Machine-learning estimates, not calculations

compound  space group  system  method  remark  result
wurtzite GaN  -  Sb on the Ga site paired with an extra, interstitial N atom  estimated HSE06  shallow levels aren't counted  +3/+2 thermodynamic level (from VBM) 0.51 eV
C  Fd-3m  Mn occupying one C site adjacent to Ge occupying one C site  ML-predicted HSE06  shallow levels aren't counted  thermodynamic 0/-1 level above the valence band 4.33 eV
monoclinic HfO2  -  Be on Hf's site next to interstitial Mn  estimated HSE06  shallow levels aren't counted  thermodynamic charge transition level (-2/-3) from the valence band 5.12 eV
zinc-blende GaAs  -  K on Ga's site next to S on As's site  estimated HSE06  shallow levels aren't counted  0/-1 level relative to the VBM 0.29 eV
bixbyite In2O3  -  nearest-neighbour configuration of one C atom in place of a host O atom and Ca at a site normally held by In  ML-HSE06  shallow levels aren't counted  ε(+3/+1) − E_V 2.58 eV
Hf0.5Zr0.5O2 in hafnia's polar orthorhombic form, with Hf and Zr in alternate (001) planes  -  1NN complex of K at a site normally held by Zr with the Sc-on-Zr substitution  ML-predicted HSE06  shallow levels aren't counted  transition level for -1/-2 relative to the VBM 1.34 eV
β-Ga2O3  -  Zn substituting for Ga beside In in place of one Ga atom  surrogate HSE06  shallow levels aren't counted  location of ε(+1/0) above the valence band edge 0.65 eV
zircon-type HfSiO4  -  complex of Br replacing an O atom and a Sb atom occupying a Hf site  surrogate HSE06  shallow levels aren't counted  thermodynamic charge transition level (+2/0) from the valence band 3.76 eV